Estimates, from a fitted model

# ML-estimated Debye temperature θ_D [kelvin]; ML-estimated bulk modulus B [gigapascals]; ML-estimated formation enthalpy per atom [eV atom⁻¹]
Sr2Cu0.98Zn0.02O3 | 440 113 -2.36
Mg6La3Pd20 | 270 119 -0.67
SrFe5 | 320 84 0.10
Ni6W6O | 400 315 -0.19
HoFePt | 240 137 -0.74
DyAl3C3 | 680 163 -0.49
TlGa5Se7 (space group P21/m) | 200 36.6 -0.75
MnFeO2 (space group #62) | 460 143 -1.73
Ga2O | 330 64 -1.06
Pd0.87Zr0.13 | 310 182 -0.47
Ba0.78Sr0.22Pb3 | 130 34.2 -0.46
BaTiNi2Bi2 | 200 60 -0.53
InGa2 | 180 54 -0.02
K2BaV4O12 | 310 35.9 -2.56
Hf5SiP2 | 310 155 -1.11
PtC | 320 234 0.29
Ir23C6 | 380 362 0.00
BaMn15Nb2Ge8 | 400 111 -0.30
Hf2.11Ni2Sn0.89 | 320 160 -0.60
Eu5Au4 (space group Pnma) | 140 40.5 -0.75
ErNi4B4 (space group #137) | 520 211 -0.47
KLiMgS2 | 360 34.4 -1.59
SrSb | 210 38.0 -1.07
Na3Zn2SbS6 | 250 30.8 -0.94